Estimated by a model fitted to DFT

- MoS2 in P63/mmc, O migration by the interstitial mechanism, bulk 2H, charge 0: surrogate r2SCAN migration barrier 1.34 eV